Machine-learning estimates, not calculations

Formula, Functional, Remark, Separation work [J/m^2]
hexagonal LiPd (10-11) on trigonal GeO2 (10-10), ML-estimated r2SCAN+rVV10, this method failed a lab check: work of separation, 3.39
rhombohedral Ti2O3 (11-20) on rhombohedral HgIn (11-20), ML-estimated r2SCAN+rVV10, -, 1
Pbca ZnAs(100) on Fd-3m MgSc2S4(100), ML-estimated r2SCAN+rVV10, -, 1.12
cubic VTc (100) on tetragonal FeNi (001), ML-estimated r2SCAN+rVV10, -, 5.09
cubic Nb3Pt (100) on tetragonal Ca3BN3 (110), ML-estimated r2SCAN+rVV10, this method failed a lab check: work of separation, 2.34
hexagonal NbN (10-10) on tetragonal Pt2Si (100), ML-estimated r2SCAN+rVV10, -, 1.85
R-3m Al4C3(0001) on R-3m Ba3As2O8(0001), ML-estimated r2SCAN+rVV10, -, 0.54
rhombohedral PdCoO2 (0001) on rhombohedral KYS2 (0001), ML-estimated r2SCAN+rVV10, this method failed a lab check: work of separation, 1.06